Ti (titanium) (space group I4₁/amd), dilute Zn solute by ML-r²SCAN → solution enthalpy referenced to the pure solute element -0.33 eV
As₂Te₃(201) [C2/m] contacted by AuSn₄(010) [Ccce] by ML-r2SCAN+rVV10 with HSE06 band edges (remark: this method failed a lab check) → electron injection barrier 0.13 eV
β-Al0.25In0.5Ga1.25O3/β-Al1.25In0.25Ga0.5O3 on β-In0.25Ga1.75O3(010) by an ML model of a dielectric-dependent hybrid + SOC (remark: this method failed a lab check) → valence-band offset (β-Al₀.₂₅In₀.₅Ga₁.₂₅O₃ minus β-Al₁.₂₅In₀.₂₅Ga₀.₅O₃) 0.24 eV
largely disordered CaTi/a-HfSiO₄ gate stack, with 7 interfacial O atoms per nm² by ML-r²SCAN (remark: a learned potential made the glass) → unrelaxed work of separation 2.51 J/m²